Surrogate-model predictions

| compound | method | remark | W_sep [J/m²] |
|---|---|---|---|
| Immm Nb3B4(001) on Fm-3m Mg2Sn(110) | estimated r2SCAN+rVV10 | this method failed a lab check: work of separation | 2.39 |
| CoSi2 (111)/Nb2C (100) interface | estimated r2SCAN+rVV10 | - | 3.4 |
| Lu (0001)/cubic GaN (111)A interface | estimated r2SCAN+rVV10 | this method failed a lab check: work of separation | 4.46 |
| Ti5Si3 (10-10)/Ti5Al2C3 (0001) interface | estimated r2SCAN+rVV10 | - | 4.34 |